Neural-network predictions for materials that may not exist (not calculations):

With ML-DFT (r2SCAN), we obtain for orthorhombic AgLaTl₂ [#63] a plasma frequency of 3.59 eV.
Calculations on tetragonal BaCr₂Mn₂Mo₂O₁₆Tl [#107] with ML-hybrid DFT (HSE06) yield a predicted band gap of 1.84 eV.
Calculations on the (001) surface of SrSc2Ge3O10 [P21/m] (from the bulk band edges) with ML-DFT (r2SCAN) yield an ionization potential of 6.41 eV.
Calculations on orthorhombic NaNpO₃ [#62] (evaluated at temperature T = 300 K) with ML-r2SCAN+U yield an isotopically pure lattice thermal conductivity of 3.5 W/(m K).